Estimates, from a fitted model

The ML-estimated total thermal conductivity of Ba4 La3 O10 Tm1 is 1.58 W m⁻¹ K⁻¹ (room temperature).